Surrogate-model predictions

{"formula": "Si3N4", "sg": "P63/m", "case": "Sn migration by the interstitial mechanism, β-phase, charge +1", "xc": "surrogate HSE06", "migration barrier [eV]": 0.19}
{"formula": "tetragonal ZrO₂", "case": "oxygen-vacancy-assisted migration of oxygen-site nitrogen, q = +1", "xc": "surrogate r2SCAN", "migration barrier [eV]": 1.16}
{"formula": "β-Ga₂O₃", "case": "Seᵢ diffusion, q = +4", "xc": "ML-estimated r2SCAN", "migration barrier [eV]": 1.03}
{"formula": "zinc-blende GaSb", "case": "Sᵢ diffusion, q = +2", "xc": "ML-r2SCAN", "migration barrier [eV]": 0.96}
{"formula": "ordered crystalline InGaZnO₄", "case": "Reᵢ diffusion, q = +3", "xc": "ML-r2SCAN", "migration barrier [eV]": 1.35}
{"formula": "fluorite-type CaF₂", "case": "Inᵢ diffusion, q = +3", "xc": "ML-estimated r2SCAN", "migration barrier [eV]": 2.36}
{"formula": "YF3", "sg": "Pnma", "case": "Se migration by the interstitial mechanism, orthorhombic, charge -2", "xc": "estimated HSE06", "migration barrier [eV]": 1.09}
{"formula": "MoS2", "sg": "P63/mmc", "case": "vanadium migration by the interstitial mechanism, bulk 2H, charge +1", "xc": "estimated HSE06", "migration barrier [eV]": 1.14}